Estimates, from a fitted model

Columns: ML-estimated thermal conductivity [W/(m K)]; ML-estimated compression modulus [GPa]; ML-estimated heat of formation [eV atom⁻¹]; ML-estimated volume per atom [Å³]
Ta3LaS6 2.9 100 -1.53 19.92
Cr1.3CuSn0.7S4 1.4 80 -0.71 18.28
ZnCuSb 36 74 -0.12 18.30
SbF5 2.6 14.2 -2.26 15.06
RbYb(MoO4)2 2.5 55 -2.58 16.01
SmSc0.5Co0.5O3 (space group Pnma) 2.4 179 -3.23 11.77
NdSbS2O (space group P4/nmm) 1.9 64 -1.83 21.2
Ca4GdC3O10 2.1 90 -2.77 12.83
LiYTe2 1.7 33.1 -1.49 28.6
Zr(FeSb3)4 1.6 95 -0.18 21.7
BeSiP2 (space group I-42d) 61 105 -0.50 16.52
GdEr3S6 1.5 80 -2.34 22.5
YBiSe2O 1.5 65 -1.75 23.0
Y1.8Rh0.2O3 3.8 154 -3.64 13.84
CsScO2 2.4 68 -2.98 18.71
Mn0.94Ge0.246Hf0.574Bi2.02Te5 (space group P-3m1) 0.78 35.0 -0.38 30.6
GdCuS 3.4 82 -1.34 18.98
CsGeF3 0.9 12.7 -2.61 21.8
NaAlGe3O8 2.7 78 -2.31 12.58
Y3VO7 (space group Fm-3m) 1.8 142 -3.54 12.88
Tl0.97Cu0.03AgSe 0.24 39.1 -0.25 24.9
Sm3B5O12 5.0 165 -3.28 10.43
HgSbSe3 0.55 28.3 -0.23 27.2
ordered Hg0.75Zn0.25Te (space group Pmn2_1) 0.9 43.8 -0.25 32.1
Cu0.45Ag0.5InTe1.8I0.2 (space group I-42d) 1.0 36.4 -0.33 31.6
Ag4SiSe4 0.24 36.1 -0.28 23.1
Hf3Te4Br 1.4 42.6 -1.03 27.3
Yb3Nd3Al8O21 4.6 189 -3.65 10.59
O6Si2W 9 103 -2.67 12.00
TiTeS 4.2 34.3 -1.13 23.0
V3S3.2Se0.8 2.8 91 -1.12 16.40
NaLuSe2 2.9 43.6 -1.87 24.6